Output of a DFT surrogate for possibly hypothetical materials (not simulated directly)

compound & space group & case & functional & remark & result \\
\hline
Ce₂Ir(001) & Pnma & - & ML-r2SCAN & - & work function 2.58 eV \\
single-layer ZrS₂ supported on Ag(110) & - & - & ML-r²SCAN+rVV10 with HSE06 band edges & this method failed a lab check & electron barrier 0.29 eV \\
P63mc MoN(10-10) on P-3m1 PtSe2(0001) & - & - & ML-r²SCAN+rVV10 & this method failed a lab check & work of separation 1.13 J/m² \\
Ca2MnNb2O8 & C2/c & - & ML-r²SCAN+U and HSE06 & - & static dielectric constant 18.6 \\
Sr₃Co₂O₆(210) & C2/c & from the bulk band edges & ML-HSE06 & - & ionization potential 4.95 eV \\
NaPH₂Se₄ & P1 & - & ML-r2SCAN & - & mean electron effective mass 0.98 electron masses \\
NaCaYH₆ & P6̄ & at 300 K & ML-r2SCAN & - & isotopically pure lattice thermal conductivity 8.5 W/(m K) \\
amorphous (HfO₂)₀.₄₂₈(SnO₂)₀.₃₃₅(La₂O₃)₀.₁₅₆(ZrO₂)₀.₀₈₁ & - & - & ML-r2SCAN & a learned potential made the glass & static dielectric constant 19.2 \\
HfNi & P63/mmc & (10-10) surface & ML-r2SCAN & - & work function 3.82 eV \\
GdCaAsO(102) & P4/nmm & from the bulk band edges & ML-HSE06 & - & ionization potential 3.65 eV \\
single-layer WSi₂N₄ supported on TiC(100) & - & - & ML-r²SCAN+rVV10 with HSE06 band edges & this method failed a lab check & electron barrier 1.39 eV \\
PbSnO3 & C2/m & - & ML-r²SCAN+rVV10 & - & mean electron effective mass 0.53 electron masses \\